At the ML model of a learned potential level, melt-quenched amorphous Ge0.53Sb0.11Se0.36 shows a dens. of 4.88 g cm⁻³.